Y2Rh3Al9 (space group Cmcm) by ML-r2SCAN → crystal binding energy relative to isolated atoms 4.97 eV atom⁻¹
GaK$_4$Ru (space group P4/nmm, No. 129) by ML-r2SCAN → crystal binding energy relative to isolated atoms 2.20 eV atom⁻¹
CeNiO3 (space group P21/c) by ML-r2SCAN → crystal binding energy relative to isolated atoms 6.05 eV atom⁻¹
TiCo5Al4 (space group P4/mmm) by ML-r2SCAN → crystal binding energy relative to isolated atoms 4.79 eV atom⁻¹
RuYZn$_4$ (space group F-43m, No. 216) by ML-r2SCAN → crystal binding energy relative to isolated atoms 3.05 eV atom⁻¹
NaTlPb2TiNb2O10 (space group Cc) by ML-r2SCAN → crystal binding energy relative to isolated atoms 5.55 eV atom⁻¹
TaTh$_3$ (space group Cmcm, No. 63) by ML-r2SCAN → crystal binding energy relative to isolated atoms 6.15 eV atom⁻¹
Cu$_7$W$_{16}$Zr$_6$ (space group Fm-3m, No. 225) by ML-r2SCAN → crystal binding energy relative to isolated atoms 6.57 eV atom⁻¹